Source of all values: a machine-learned model estimating the named method's output, not calculations or measurements. Some random noise has been added.

The ML-estimated DFT (r2SCAN) prediction for the relaxed film-substrate work of separation of the NiAl(110)/Sc-ended aluminium diboride-type ScB2(11-21) interface after the addition of a sheet density of 1.1e15 Cl atoms per cm² (remark: not checked against measurements) is 0.3 J/m^2.
Within the ML-estimated r2SCAN+rVV10 approximation, the relaxed separation work for Cu(001) in contact with ζ-Fe2N-type V2C(111) across an interface containing 5.6 P atoms per square nanometre (remark: this method has passed no lab check, and failed one on pairs that react) takes the value 2.3 J/m^2.
ML-estimated r2SCAN+rVV10 puts the work of separation (relaxed separated slabs minus the joined interface, per unit area, with the impurity on its preferred side) for an interface holding an amount of F equivalent to 0.17 ML between TiN(001) and rhombohedral perovskite-type LaAlO3(11-20) (remark: this method failed a lab check: a work of adhesion's change between two substrates) at about 1.73 J/m^2.
In ML-estimated r2SCAN+rVV10, the film-substrate work of separation (including relaxation, with the impurity remaining on the surface where it is more stable) associated with the CuAu(101)/Co2Si-type Ni2Si(210) junction incorporating H impurities at 1.3e15 cm⁻² (remark: this method has passed no lab check, and failed one on pairs that react) is about 1.39 J/m^2.
ML-estimated r2SCAN+rVV10 puts the film-substrate work of separation (including relaxation, with the impurity remaining on the surface where it is more stable) for Y-ended aluminium diboride-type YB2(0001) coated with NiAl(110), with F at a coverage of 0.56 ML at the boundary (remark: this method has passed no lab check, and failed one on pairs that react) at 0.42 J/m^2.
Applied to a film of Bi(0001) on rock salt-type VC(001) with 3.9e14 atoms/cm² of C at the interface (remark: not checked against measurements), ML-estimated DFT (r2SCAN) gives the relaxed separation work (lower of the values for leaving the impurity on the film or on the substrate) as 0.2 J/m^2.
What does ML-estimated DFT (r2SCAN) give for the relaxed adhesion energy (work per area to split the interface, minimized over which surface keeps the impurity) of Cu(111) on pseudobrookite-type Ta3N5(011) with 13.4 atoms/nm² of C where the two meet (remark: not checked against measurements)? about 0.8 J/m^2.
If you need the film-substrate work of separation (including relaxation, with the impurity remaining on the surface where it is more stable) for Bi(0001) deposited over 1.29 ML of F on anti-rutile-type Ti2N(101) (remark: not checked against measurements), ML-estimated DFT (r2SCAN) gives 0.1 J/m^2.
Entry for the Os(0001)/B-ended aluminium diboride-type TiB2(0001) interface with 5.4e14 atoms/cm² of F (remark: this method has passed no lab check, and failed one on pairs that react): ML-estimated r2SCAN+rVV10 relaxed work of separation (impurity left on the energetically preferred surface) = 0.9 J/m^2.
Note that the ML-estimated r2SCAN+rVV10 work of separation for the AgMg(110)/rhombohedral MoB2-type MoB2(10-14) interface after the addition of 4.3 N atoms per square nanometre (remark: this method has passed no lab check, and failed one on pairs that react) is about 3.1 J/m^2.
Evaluating the work of separation (relaxed separated slabs minus the joined interface, per unit area, with the impurity on its preferred side) for orthorhombic perovskite-type LaScO3(100) coated with Co(0001), with S at 0.57 monolayer coverage at the boundary (remark: not checked against measurements) with ML-estimated DFT (r2SCAN) gives 0.1 J/m^2.
The relaxed separation work (lower of the values for leaving the impurity on the film or on the substrate) for V-ended 211 MAX-type V2AlC(0001) coated with Bi(0001), with 13.9 atoms/nm² of P at the boundary (remark: not checked against measurements), according to ML-estimated DFT (r2SCAN), is 0.2 J/m^2.
